Approximate values from a learned model:

According to ML-r2SCAN, YPd6Sb4 (P-6m2) has an interband ε2 (5 eV) of 7.54.
At the ML-r2SCAN level, HfInGa3Au3 (I4/mcm) shows an interband ε2 (5 eV) of 5.65.